{"compound": "ZnAt2", "space_group": "Ibam", "system": "vacancy on the astatine sublattice", "method": "ML-HSE06 hybrid DFT", "remark": "further charges may be stable", "transition level above valence band (0/-1) [eV]": 1.67}
{"compound": "RuAg2O4", "space_group": "C2/m", "method": "ML-r2SCAN meta-GGA", "bulk modulus [GPa]": 119}
{"compound": "Ir3Ga", "space_group": "Pm-3m", "system": "pair of Ir_Ga and Ga_Ir antisite defects, charge: 0", "method": "ML-r2SCAN meta-GGA", "energy to exchange two nearby atoms [eV]": 0.74}
{"compound": "amorphous Ta43Hf25Zr21Lu11 oxide", "method": "ML-r2SCAN+rVV10", "remark": "a learned potential made the glass", "Young's modulus [GPa]": 117}